Predictions of a model fitted to DFT for possibly hypothetical materials:

a Cu(110) contact to 1L ZrS3 was studied in ML-r²SCAN+rVV10 with HSE06 band edges (remark: this method failed a lab check), where its Φ_Bn equals 0.22 eV.
Within ML-r2SCAN, orthorhombic Cs4SeCl2 in Cmmm is found to have a predicted E_g of 1.68 eV.